Surrogate-model predictions

Calculations on anti-ThCr2Si2-type Gd₂BiO₂(101)/α-GaGeTe(0001) with ML-predicted r2SCAN+rVV10 (remark: this method failed a lab check: work of separation) yield a work of separation of 0.7 J/m².